Estimates for ideal, clean interfaces

Within ML-predicted r2SCAN+rVV10, a PbSe(100) (Fm-3m)/LaCuO₂(01-12) (R-3m) stack is found to have a work of separation W_sep of 0.6 J/m². a ZrO₂(101) (P4₂/nmc)/OsAs₂(010) (Pnnm) stack was studied in ML-predicted r2SCAN+rVV10, where its work of separation W_sep equals 0.7 J/m². Within ML-predicted r2SCAN+rVV10, a ScNi₂(110) (Fd-3m)/Hf(0001) (P6₃/mmc) stack is found to have a work of separation W_sep of 4.4 J/m². Within ML-predicted r2SCAN+rVV10, an AlInN₂(010) (Pmc2₁) [wurtzite (10-10)]/Rh₂O₃(100) (Pbcn) stack is found to have a work of separation W_sep of 1.9 J/m². Within ML-predicted r2SCAN+rVV10, a V₃Si(100) (Pm-3n)/CsAuCl₃(001) (I4/mmm) stack (remark: this method failed a lab check: work of separation) is found to have a work of separation W_sep of 0.9 J/m². Within ML-predicted r2SCAN+rVV10, a NbC(100) (Fm-3m)/Pb(100) (Fm-3m) stack is found to have a work of separation W_sep of 0.9 J/m². Within ML-predicted r2SCAN+rVV10, a ZrMo₂(100) (Fd-3m)/CaTiO₃(010) (Pnma) stack (remark: this method failed a lab check: work of separation) is found to have a work of separation W_sep of 3 J/m². Within ML-predicted r2SCAN+rVV10, Pnma NiSi(011) on I4/mmm Pa(101) is found to have a work of separation W_sep of 4 J/m². Ga(010) on SiC(10−10) (4H structure) was studied in ML-predicted r2SCAN+rVV10 (remark: this method failed its lab check), where its work of separation W_sep equals 2.9 J/m². Within ML-predicted r2SCAN+rVV10, a NiMnSb(111) (F-43m)/TaTe₂(20-1) (C2/m) stack is found to have a work of separation W_sep of 1.3 J/m². Within ML-predicted r2SCAN+rVV10, ilmenite-structured ZnTiO₃(0001) with a CoAl(110) overlayer (remark: this method failed a lab check: a work of adhesion's change between two substrates) is found to have a work of separation W_sep of 1.1 J/m². a Sc₄C₃(110) (I-43d)/Ag₃PO₄(110) (P-43n) stack was studied in ML-predicted r2SCAN+rVV10, where its work of separation W_sep equals 3.2 J/m².